Output of a DFT surrogate for real and hypothetical materials (not first-principles results).

ML-r2SCAN gives a neutral V$_{\mathrm{O}}$ center in CsDyO$_{4}$Ti (P4$_{1}$22) (in the oxygen-rich limit) an E$_{f}$ of 6.04 eV.